crystal & space group & functional & reflectance (650 nm) [%] \\
\hline
Fe$_2$SbO$_4$ & I4/mmm & ML-r²SCAN & 25 \\